Estimated by a model fitted to DFT

formula	symmetry	case	theory	remark	result
4H-SiC	P63mc	complex formed by substitutional P on the C site and a Cl interstitial (P_{C}–Cl_{i})	ML-estimated HSE06	-	binding energy of the complex for neutral pair from neutral constituents (> 0 is attractive) 2.04 eV
alpha-Al2O3	R-3c	Na on Al's site next to Si on Al's site	surrogate HSE06	-	binding energy of the complex for neutral pair from neutral constituents (> 0 is attractive) 7.29 eV
bixbyite In2O3	Ia-3	Si on O's site next to Sn on In's site	ML-predicted HSE06	-	binding energy of the complex for Fermi energy at mid-gap (> 0 is attractive) -0.89 eV
m-HfO2	-	complex formed by substitutional As on the O site and a F interstitial (As_{O}–F_{i})	estimated HSE06	shallow levels aren't counted	(6+/4+) level relative to the valence band maximum 1 eV